Machine-learning estimates for known or invented materials (not simulated directly):

Task: estimate the ML-HSE06 result for triclinic K15Ga15O28NH2F3 in P1, No. 1.
Answer: predicted energy band gap 4.1 eV